Output of a DFT surrogate for known or invented materials (not first-principles results)

ML-r2SCAN+rVV10 gives InGe2SbSe5 [Cmc21] an electron effective mass of 0.32 m_e. ML-r2SCAN+U predicts that MgFe3O8 [C2/c] has an electron effective mass of 2.14 m_e. ML-r2SCAN+U predicts that Mg2FeVO6 [P1] has an electron effective mass of 6.0 m_e. ML-r2SCAN+rVV10 gives Ca8As5Br [I-4] an electron effective mass of 1.15 m_e. ML-r2SCAN+U predicts that MnFe3W2(PO4)6 [P1] has an electron effective mass of 20.6 m_e. ML-r2SCAN meta-GGA gives MgTiIrGa [F-43m] an electron effective mass of 1.66 m_e. ML-r2SCAN meta-GGA gives Sr4OF6 [P42/nmc] an electron effective mass of 0.57 m_e. ML-r2SCAN+rVV10 gives La2C3N3O3 [C2/c] an electron effective mass of 4.7 m_e. ML-r2SCAN meta-GGA gives Sc3In(AsO4)4 [P-4m2] an electron effective mass of 0.49 m_e. ML-r2SCAN meta-GGA gives BaCaBiSbO6 [P1] an electron effective mass of 0.64 m_e. ML-r2SCAN+rVV10 gives ordered CsSrGa3Se4.5S0.5 [P21] an electron effective mass of 0.46 m_e. ML-r2SCAN+rVV10 gives ordered BaAl0.25In1.75Te4 [P4/nbm] an electron effective mass of 0.33 m_e. ML-r2SCAN+rVV10 gives MoBS3 [P-3m1] an electron effective mass of 0.66 m_e. ML-r2SCAN meta-GGA predicts that CsGaTeO [Cc] has an electron effective mass of 0.36 m_e. ML-r2SCAN+rVV10 predicts that Li2LaLuSn2O8 [P2] has an electron effective mass of 0.49 m_e. ML-r2SCAN+U predicts that TiMnSb2O7 [Pca21] has an electron effective mass of 1.48 m_e. ML-r2SCAN+U gives chromium(III) molybdate [Pbcn] an electron effective mass of 7.2 m_e. ML-r2SCAN meta-GGA gives YGe2TaO8 [I-4m2] an electron effective mass of 1.68 m_e. ML-r2SCAN+rVV10 predicts that K4TlCl5 [I4/m] has an electron effective mass of 0.82 m_e. ML-HSE06 with spin-orbit coupling where it matters predicts that Mg5OS4 [I-4m2] (carriers: both) has an electron effective mass of 0.32 m_e. ML-r2SCAN meta-GGA predicts that LiZnNbO4 [P4322] has an electron effective mass of 1.13 m_e. ML-r2SCAN meta-GGA predicts that Li2Lu2TiS6 [C2/m] has an electron effective mass of 1.35 m_e. ML-r2SCAN+U+rVV10 gives KYMnBr6 [P312] an electron effective mass of 5.1 m_e. ML-r2SCAN+rVV10 gives C10H10F2O4Mo2 [P-1] an electron effective mass of 6.9 m_e.